formula, space group, theory, result
Rb2PdF6, Fm-3m, ML-DFT-r2SCAN, high-frequency dielectric constant ε∞ (r2SCAN) 2.25
Na4MgFe3(PO4)4, P-1, "ML-HSE06, on the structure from r²SCAN+U", electronic dielectric constant 2.71
NaLiAu2F8, P-6m2, ML-r²SCAN and r²SCAN+rVV10, electronic dielectric constant 2.57
C18H12CuKN2O2, P-1, ML-DFT-HSE06, electronic dielectric constant 3.15
Ag2MgTiS4, Pc, ML-DFT-r2SCAN, electronic dielectric constant 6.62
NiInO3, P21/c, ML-r²SCAN+U and HSE06, electronic dielectric constant 7.64
Ag2CdSnSe3S, P1, ML-DFT-r2SCAN, high-frequency dielectric constant ε∞ (r2SCAN) 8.1
C27H26O5S, P1, ML-DFT-HSE06, electronic dielectric constant 2.74
Gd2SnAt2, P-3m1, "ML-HSE06, on the structure from r²SCAN+rVV10", HSE06 electronic dielectric constant 11.7
Zn2CdB6O12, C2/c, ML-DFT (LDA), electronic dielectric constant 3.15
Ba3Y4O9, R3, ML-DFT-HSE06, electronic dielectric constant 3.68
Li7SbSe2, I4/mmm, ML-DFT-r2SCAN, high-frequency dielectric constant ε∞ (r2SCAN) 5.83
AgZnInF6, P-31c, ML-DFT-HSE06, electronic dielectric constant 2.24
CePt7O16, Fmmm, ML-DFT-r2SCAN, electronic dielectric constant 10.2
SmHfF7, P21, ML-DFT-r2SCAN, electronic dielectric constant 2.16
BaIn(BO3)F2, P63/m, ML-DFT-r2SCAN, high-frequency dielectric constant ε∞ (r2SCAN) 2.86
orthorhombic cesium strontium chloride, Pnma, ML-r²SCAN and r²SCAN+rVV10, electronic dielectric constant 2.52
LaCuTe4, P212121, ML-DFT-r2SCAN, high-frequency dielectric constant ε∞ (r2SCAN) 18.0
ordered Zn2In0.75Ga1.25O5, P1, ML-DFT-HSE06, electronic dielectric constant 3.72
Cu2ZnGeSe4, I-4, ML-DFT-r2SCAN, high-frequency dielectric constant ε∞ (r2SCAN) 11.7
AgTh2N3, Pnma, ML-DFT-HSE06, electronic dielectric constant 7.91
In5Cu5Sn2O12, P-3m1, "ML-HSE06, on the structure from r²SCAN+rVV10", HSE06 electronic dielectric constant 4.76
Dy3Zr2H3C3O13, P-1, ML-DFT-r2SCAN, high-frequency dielectric constant ε∞ (r2SCAN) 3.73
Sr2AlV11O22, Amm2, ML-r²SCAN+U and HSE06, electronic dielectric constant 6.24
Ba2AsCl, R-3m, ML-HSEsol, electronic dielectric constant 5.15
BaAsS3, P21/c, ML-DFT-HSE06, electronic dielectric constant 4.65
BiMgF5, P1, ML-DFT-HSE06, electronic dielectric constant 2.41
Al2InGe3N7, R-3m, "ML-HSE06, on the structure from r²SCAN", HSE06 electronic dielectric constant 5.03
ordered SrSn0.5Ge0.5S2, Cm, ML-DFT-r2SCAN, high-frequency dielectric constant ε∞ (r2SCAN) 7.33
RbKSe, F-43m, ML-DFT-r2SCAN, high-frequency dielectric constant ε∞ (r2SCAN) 3.16
Ba2GdPaO6, Fm-3m, ML-PBEsol+U, electronic dielectric constant 4.37
Mg2VWO6, P1, "ML-HSE06, on the structure from r²SCAN+U", electronic dielectric constant 5.19